Calculated results with some random noise added

{"formula": "SiC", "case": "P atom at an interstitial site carrying total charge +3, 4H", "xc": "approximate r2SCAN", "rate-limiting migration barrier (within the (0 0 1) plane) [eV]": 1.89}
{"formula": "BAs", "case": "La_B–V_B pair [-3], zinc-blende", "xc": "approximate r2SCAN", "diffusion barrier (in all three dimensions) [eV]": 3.29}
{"formula": "BN", "case": "0 state of He in interstitial configuration, zinc-blende", "xc": "approximate r2SCAN", "hopping barrier for long-range diffusion (in all three dimensions) [eV]": 2.52}
{"formula": "HfO2", "case": "O-site C with an adjacent O vacancy [-2], polar orthorhombic", "xc": "approximate r2SCAN", "energy barrier for diffusion (excluding formation) (along [0 0 1]) [eV]": 2.42}